# Surrogate-model predictions for possibly hypothetical materials

cubic Fe(110) grown on cubic Gd2Ti2O7(110) was studied in ML-r²SCAN+rVV10 (remark: this method failed a lab check), where its work of separation per unit area equals 1.1 J/m2.
Within ML-DFT-HSE06, an Al-on-Hf substitution in Hf3O3N2 [Cm] (remark: further charges may be stable) is found to have a (0/-1) acceptor level above the valence band of 0.4 eV.
La2In6Pd3Pt [P4/mbm] was studied in ML-DFT-r2SCAN, where its Drude plasma energy ħΩ_p equals 3.9 eV.
the Al0.25Ga0.75As/In0.75Ga0.25P heterojunction on a (001) InP substrate was studied in ML-HSE06 + spin-orbit coupling (remark: this method failed a lab check), where its Ev(first layer) - Ev(second layer) equals 0.4 eV.
ZrMn6GaSn5 [P-6m2] was studied in ML-DFT-r2SCAN, where its Drude plasma energy ħΩ_p equals 2.8 eV.
Within ML-r²SCAN+rVV10, the (101) surface of RuAu3P3 [P21/c] is found to have a γ_surf of 1.1 J/m2.
CaNi6As4 [P-6m2] was studied in ML-DFT-r2SCAN, where its modulus of rigidity (G) equals 50 GPa.
TaB2 [C2/m] was studied in ML-DFT-r2SCAN, where its heat of formation equals -0.6 eV atom⁻¹.